# Properties predicted by machine learning for materials that may not exist

Crystal; Functional; Remark; Valence offset (film less substrate) [eV]
orthorhombic BiVO4 (010)/tetragonal LiOH (001) interface; ML-r2SCAN+rVV10 with HSE06 band edges; -; -0.84
rhombohedral Sr3V2O8 (0001)/tetragonal PbTiO3 (210) interface; ML-r2SCAN+rVV10 with HSE06 band edges; -; -1.91
hexagonal WSe2 (0001)/tetragonal Pr2O2Te (103) interface, coincidence cell 2; ML-r2SCAN+rVV10 with HSE06 band edges; 4f levels left out; -0.58
Pnma Sr2Ge(100) on I4/mmm K2HgO2(001); ML-r2SCAN+rVV10 with HSE06 band edges; -; 3.12
Cmcm YBO3(100) on P3m1 CuScS2(11-20); ML-r2SCAN+rVV10 with HSE06 band edges; -; -3.14
trigonal NiBr2 (0001)/cubic NaBr (100) interface, coincidence cell 2; ML-r2SCAN+rVV10 with HSE06 band edges; -; -0.37
cubic Li2S (110)/orthorhombic CsO (010) interface, coincidence cell 4; ML-r2SCAN+rVV10 with HSE06 band edges; -; -1.30
orthorhombic SrCO3 (101)/cubic CsH (100) interface; ML-r2SCAN+rVV10 with HSE06 band edges; -; -2.36